# ML estimates for possibly hypothetical materials

| formula | space group | method | real part of the complex refractive index at 589 nm |
|---|---|---|---|
| KRbCdF4 | #107 | ML-r²SCAN shifted to the HSE06 gap | 1.45 |